Estimates from a network trained on simulations for materials that may not exist (not simulated directly)

Crystal	Functional	Remark	W_sep [J m⁻²]
Pm-3m PrHg(100) on I4/mcm Fe2B(211)	ML-r²SCAN+rVV10	this method failed a lab check	3.21